These calculated values have been blurred a little, so none is exact.

If you need the E_mig for 3D diffusion for Cr diffusing interstitially in diamond-cubic C (Fd-3m, neutral) (remark: At the highest saddle the closed shell isn't the lowest electronic state), approximate HSE06 gives 2.9 eV.
Checked the approximate r2SCAN with HSE06 band edges E_F − E_v at the interface for Lu on a ZnTe (110) substrate (remark: this method failed a lab check: a barrier's change between two contacts on one III–V crystal; this method failed a lab check: a barrier's change between two nitrides or other such compounds on Si or Ge) and got about 1.03 eV.
Our approximate r2SCAN estimate of the lowest obtained energy ΔE_min at 4.01 Å defect spacing and charge -2, measured from the closest-pair configuration for In on Ge's site next to In on Ge's site in diamond-cubic Ge (Fd-3m) is about -0.56 eV.
Using approximate HSE06 with spin–orbit coupling, we find that the E_c(AlAs) - E_c(In0.125Al0.25Ga0.625P) for the In0.125Al0.25Ga0.625P–AlAs heterointerface (substrate: GaAs(110)) is -0.30 eV.
